Estimated by a model fitted to DFT

{"formula": "corundum (aluminum oxide)", "case": "(O_i + P_O) complex", "xc": "ML-HSE06", "remark": "shallow levels aren't counted", "ε(+2/+3) − Ev [eV]": 2.22}
{"formula": "anatase (titania)", "case": "(Zn_Ti + Ge_Ti) complex", "xc": "surrogate HSE06", "remark": "shallow levels aren't counted", "ε(0/+1) − Ev [eV]": 0.72}